| Formula | Symmetry | Functional | Phonon-limited resistivity at 300 K [μΩ cm] |
|---|---|---|---|
| cerium nickel phosphide CeNiP | P6_3/mmc | ML-r2SCAN | 67 |
| intermetallic PrPd5Cu4 | Cmmm | ML-r2SCAN | 9.7 |
| hafnium palladium phosphide HfPd2P2 | P-3m1 | ML-PBEsol with spin–orbit coupling | 31.7 |
| Ge3Pd4Au11 | Amm2 | ML-r2SCAN | 24.4 |
| Ta2Co2Ir2Rh | P4/mmm | ML-r2SCAN | 20.4 |
| Pd2Sc | I4/mmm | ML-PBEsol | 7.3 |
| intermetallic Ta2RuAu | Fm-3m | ML-PBEsol with spin–orbit coupling | 41.5 |
| Ba2FeGe6Ir | P4/nmm | ML-r2SCAN | 63 |
| intermetallic Sc2NbCo3 | R-3m | ML-r2SCAN | 17.0 |
| thallium bismuth mercury sulfide TlBiHg4S4 | F-43m | ML-r2SCAN | 112 |
| intermetallic Pd2ZrAl | R-3m | ML-r2SCAN | 35.6 |
| Al4Ge7B16Mo3W7 | P-4 | ML-r2SCAN | 36.1 |